Surrogate-model predictions

compound, symmetry, system, method, remark, result
corundum (Al2O3), -, complex formed by an O interstitial and a Cl interstitial defect (O_i–Cl_i), ML-DFT-HSE06, shallow levels aren't counted, transition level above valence band (+3/+2) 0.12 eV
rutile TiO2, "P42/mnm, no. 136", "vacancy-mediated Ta diffusion on the Ti sublattice, q = -3", ML-estimated DFT-r2SCAN, -, migration barrier 2.41 eV